Approximate values: calculated results with some random noise added.

We report the approximate DFT-r2SCAN lowest energy found at a separation of 3.96 Å relative to the nearest-neighbor pair (charge state +1) for molybdenum substituting for tungsten adjacent to chlorine substituting for sulfur (MoW–ClS) in tungstenite (tungsten disulphide) (P63/mmc) as 0.03 eV.
According to approximate DFT-r2SCAN, the lowest energy found at a separation of 4.56 Å relative to the nearest-neighbor pair (charge state 0) for nitrogen substituting for oxygen adjacent to fluorine substituting for oxygen (NO–FO) in rhombohedral perovskite lanthanum aluminum oxide equals about 0.05 eV.
The value we adopt for the approximate DFT-r2SCAN lowest energy found at a separation of 4.5 Å relative to the nearest-neighbor pair (charge state 0) of phosphorus substituting for nitrogen adjacent to arsenic substituting for nitrogen (PN–AsN) in hexagonal gallium(III) nitride is about -0.12 eV.
Applied to strontium substituting for hafnium adjacent to carbon substituting for oxygen (SrHf–CO) in monoclinic hafnium dioxide, approximate DFT-r2SCAN gives the lowest energy found at a separation of 4.49 Å relative to the nearest-neighbor pair (charge state -4) as -0.61 eV.
For Al on C's site next to B on C's site in C (Fd-3m), approximate DFT-r2SCAN gives the lowest energy found at a separation of 2.95 Å relative to the nearest-neighbor pair (charge state -2) as -2.58 eV.
Turning to carbon substituting for nitrogen adjacent to aluminum substituting for silicon (CN–AlSi) in sinoite (disilicon dinitride oxide), the approximate DFT-r2SCAN lowest energy found at a separation of 3.9 Å relative to the nearest-neighbor pair (charge state -2) amounts to about -0.8 eV.
Approximate DFT-r2SCAN puts the lowest energy found at a separation of 4.03 Å relative to the nearest-neighbor pair (charge state +3) for a vacant oxygen site adjacent to tin substituting for indium (VO–SnIn) in bixbyite indium sesquioxide at about -0.34 eV.
